ML-r2SCAN meta-GGA predicts that triclinic Zn₂Cu₂AlF₁₂ in #2 (300 K) has an isotopically pure lattice thermal conductivity of 4 W/(m K). ML-r2SCAN meta-GGA predicts that hexagonal PrIr₃B₂ in #191 has a plasma frequency of 4.3 eV.